Learned estimates of DFT results for possibly hypothetical materials

[ML-r²SCAN] TiOF2(11-1) surface (space group P21/c), from the bulk band edges: electron affinity = 5.65 eV
[ML-r²SCAN] V3AcO9(10-1) surface (space group C2/c), from the bulk band edges: electron affinity = 5.07 eV
[ML-r2SCAN+rVV10] PSe2(310) surface (space group C2/m), from the bulk band edges: electron affinity = 4.59 eV
[ML-HSE06] YSeO3F(010) surface (space group Pnma), from the bulk band edges: electron affinity = 2.05 eV
[ML-r²SCAN] Mg3GeO5(010) surface (space group Cmcm), from the bulk band edges: electron affinity = 3.16 eV
[ML-r2SCAN+rVV10] MgCa3Te4 (space group Cmmm), (221) surface, from the bulk band edges: electron affinity = 2.82 eV
[ML-HSE06] C5H12MnN2O9(100) surface (space group P-1), from the bulk band edges: electron affinity = 2.36 eV
[ML-r²SCAN] Al2Cu2Te3S(110) surface (space group C2), from the bulk band edges: electron affinity = 3.60 eV